Surrogate-model predictions

{"formula": "SnO(001) [P4/nmm] on top of Mg2Si(110) [Fm-3m]", "xc": "ML-r2SCAN+rVV10", "work of separation [J/m²]": 0.38}